Formula & Functional & Remark & Result \\
\hline
AlAs1−xSbx (x = 0.5)/Hg0.5Mg0.5S0.5625Se0.4375 heterojunction, (001) orientation, at the in-plane lattice constant of GaSb & ML-HSE06+SOC & this method failed a lab check & barrier height for electrons going from AlAs0.5Sb0.5 to Hg0.5Mg0.5S0.5625Se0.4375 -0.91 eV \\
In0.0625Al0.375Ga0.5625Sb/InxAl1−xP (x = 0.9375) heterojunction, (001) orientation, at the in-plane lattice constant of In0.25Ga0.75Sb & ML-HSE06+SOC & this method failed a lab check & barrier height for electrons going from In0.0625Al0.375Ga0.5625Sb to In0.9375Al0.0625P -0.68 eV \\
ZnxCd1−xSe (x = 0.1875)/GaSb heterojunction, (001) orientation, at the in-plane lattice constant of InP & ML-HSE06+SOC & this method failed a lab check & barrier height for electrons going from Zn0.1875Cd0.8125Se to GaSb 0.83 eV \\
AlP0.75Sb0.25/GaAs on GaAs0.4375P0.5625(001) & ML-HSE06+SOC & this method failed a lab check & barrier height for electrons going from AlP0.75Sb0.25 to GaAs 0.42 eV \\
Hg0.625Zn0.1875Cd0.1875S0.125Se0.875/ZnTe heterojunction, (001) orientation, at the in-plane lattice constant of GaAs & ML-HSE06+SOC & this method failed a lab check & barrier height for electrons going from Hg0.625Zn0.1875Cd0.1875S0.125Se0.875 to ZnTe 1.65 eV \\
InP/ZnxMg1−xS (x = 0.4375) heterojunction, (001) orientation, at the in-plane lattice constant of Zn0.3125Mg0.6875S & ML-HSE06+SOC & this method failed a lab check & barrier height for electrons going from InP to Zn0.4375Mg0.5625S 0.65 eV \\
AlAs1−xSbx (x = 0.4375)/GaAs heterojunction, (001) orientation, at the in-plane lattice constant of InP & ML-HSE06+SOC & this method failed a lab check & barrier height for electrons going from AlAs0.5625Sb0.4375 to GaAs -0.60 eV \\
In0.3125Al0.375Ga0.3125As/In0.25Al0.75As0.5Sb0.5 heterojunction, (001) orientation, at the in-plane lattice constant of In0.5Al0.5As0.5P0.5 & ML-HSE06+SOC & this method failed a lab check & barrier height for electrons going from In0.3125Al0.375Ga0.3125As to In0.25Al0.75As0.5Sb0.5 0.31 eV \\